Approximate values: calculated results with some random noise added.

We consider the Ga-for-Si substitution in layer 2 of a-Ti0.50Si0.50/Si interface sample 15 (site 4, NN: 1 Ti + 4 Si), for which the approximate r2SCAN (Ansatz, on VASP's structure) segregation energy relative to the bulk is about -0.86 eV.
With approximate r2SCAN meta-GGA, the solute segregation energy ΔE_seg referenced to a bulk-like site in Si for Bi in place of Ge or Si at the interface of Si on Si0.75Ge0.25(001) (0.83×10¹⁴ per cm²) (remark: the alloy is an ordered stand-in) is about 0.0 eV.
System: a substitutional phosphorus dopant paired with a substitutional carbon dopant in Ge; functional: approximate r2SCAN meta-GGA; pairing energy for (C_{Ge}–P_{Ge})^+ from C_{Ge}^0 + P_{Ge}^+ (energy released on pairing): about -0.37 eV.
For Cu_i at the GaAs/Ge(001) heterointerface (1.55×10¹⁴ atoms/cm²) (remark: another sort of site lies lower), approximate r2SCAN meta-GGA gives the energy to transfer the dopant from the GaAs interior to the interface as -0.27 eV.
Within the approximate r2SCAN+rVV10 with HSE06 band edges approximation, the conduction band lineup (CdS measured from Fe2O3) for hexagonal CdS(0001)A on top of rhombohedral Fe2O3(0001) takes the value -0.8 eV.
Approximate HSE06 hybrid DFT | Sn in place of Al or Ga at the interface of Al0.5Ga0.5As on GaAs(001) (1.56×10¹⁴ per cm²) | energy to transfer the dopant from the GaAs interior to the interface | about 0.0 eV
In approximate r2SCAN meta-GGA, the migration barrier along [0 0 1] associated with germanium hopping between interstitial positions in zircon-type HfSiO4 (I41/amd, no. 141, 4+ charge state) (remark: r2SCAN's barrier changed by +0.46 eV from the smaller supercell to the larger, so it may not be converged in the cell's size) is 1.21 eV.
